Estimates, from a fitted model

# ML-estimated formation enthalpy [eV/atom]; ML-estimated shear modulus [GPa]; ML-estimated volume per atom [Å³]; ML-estimated bulk modulus [GPa]
IrFe5 = -0.05 79 12.52 170
Mn3Ag = 0.05 44.5 15.36 75
SiTa = -0.51 113 15.13 220
Zr0.96Hf0.04N0.56 = -1.50 89 15.43 170
Na2PbCl4 = -1.68 10.2 26.1 20
As2F6 = -2.19 7.0 16.48 9
CoMoF6 = -2.54 22.9 13.35 18
PtSe = -0.32 27.2 20.7 100